In0.625Al0.375As/Al0.25Ga0.75As0.9375Sb0.0625 heterostructure (substrate: In0.875Al0.125As(001))
functional: ML-HSE06 + SOC
remark: this method failed a lab check
VBO (In0.625Al0.375As − Al0.25Ga0.75As0.9375Sb0.0625): -0.34 eV